{"compound": "I4/m Ti5Se4(100) on P-3m1 ZrSe2(0001)", "method": "ML-r²SCAN+rVV10", "remark": "this method failed a lab check", "work of separation [J/m²]": 0.41}